# Values estimated by a neural network for known or invented materials

formula  space group  case  method  remark  result
LiCa3MgAl2P5  Pmm2  phosphorus interstitial  ML-HSE06  further charges may be stable  transition level above valence band (+1/0) 0.74 eV
amorphous Al55S39La6 oxynitride with 37% N  -  -  ML-r2SCAN  a learned potential made the glass  formation energy -2.16 eV/atom
monolayer zirconium trisulfide/palladium(110)  -  -  ML-r2SCAN+rVV10  -  unrelaxed work of separation 2.25 J/m²
ZrCo4Au  F-43m  -  ML-r2SCAN  -  bulk modulus 179 GPa